Surrogate-model predictions

PrOI(001) on a CsF(110) substrate
functional: ML-estimated r2SCAN+rVV10
ideal work of separation (W_sep): 0.16 J/m²

Cmcm ZrSi(111) on I41md TaAs(103)
functional: ML-estimated r2SCAN+rVV10
ideal work of separation (W_sep): 1.99 J/m²

Cmcm ZrGe2(010) on P63/mmc Zr(0001)
functional: ML-estimated r2SCAN+rVV10
ideal work of separation (W_sep): 4.33 J/m²

ZrTe(101̄1) on a Pa(110) substrate
functional: ML-estimated r2SCAN+rVV10
ideal work of separation (W_sep): 2.66 J/m²